# Properties predicted by machine learning for materials that may not exist

CuHfP<sub>2</sub> in #129 | ML-r2SCAN | spectral reflectance R(λ) at 650 nm 53.2 %
Au<sub>2</sub>Ba<sub>2</sub>LaPd<sub>5</sub>Sr in #6 | ML-r2SCAN | spectral reflectance R(λ) at 650 nm 46.4 %
Cu<sub>2</sub>GaTe<sub>4</sub>Zn in #121 | ML-r2SCAN | spectral reflectance R(λ) at 650 nm 17.0 %
Y4SiSb2Se in P2/m | ML-r2SCAN+rVV10 | spectral reflectance R(λ) at 650 nm 37.2 %
VAlGe2 in P4/nmm | ML-r2SCAN | spectral reflectance R(λ) at 650 nm 53.3 %
MnNiRhAl in P4mm | ML-r2SCAN | spectral reflectance R(λ) at 650 nm 53.8 %
CMg<sub>4</sub>Ni in #123 | ML-r2SCAN | spectral reflectance R(λ) at 650 nm 47.1 %
Pd<sub>5</sub>Si<sub>5</sub>Sr<sub>2</sub> in #38 | ML-r2SCAN | spectral reflectance R(λ) at 650 nm 50.2 %
Co<sub>4</sub>Ni<sub>8</sub>Rh in #12 | ML-r2SCAN | spectral reflectance R(λ) at 650 nm 68.4 %
B<sub>6</sub>Co<sub>21</sub>Ti<sub>2</sub> in #225 | ML-r2SCAN | spectral reflectance R(λ) at 650 nm 59.1 %
MgSc<sub>6</sub>Zr in #123 | ML-r2SCAN | spectral reflectance R(λ) at 650 nm 58.5 %
CuGaPtZr in #216 | ML-r2SCAN | spectral reflectance R(λ) at 650 nm 54.4 %
Ni<sub>3</sub>Rh<sub>2</sub>Te<sub>8</sub> in #12 | ML-r2SCAN | spectral reflectance R(λ) at 650 nm 57.6 %
ErMn<sub>4</sub>Si<sub>8</sub>Tb<sub>7</sub> in #12 | ML-r2SCAN | spectral reflectance R(λ) at 650 nm 47.3 %
As<sub>2</sub>Ge<sub>17</sub>Te<sub>6</sub>V<sub>7</sub> in #38 | ML-r2SCAN | spectral reflectance R(λ) at 650 nm 54.8 %
MnNNbTa in #99 | ML-r2SCAN | spectral reflectance R(λ) at 650 nm 53.7 %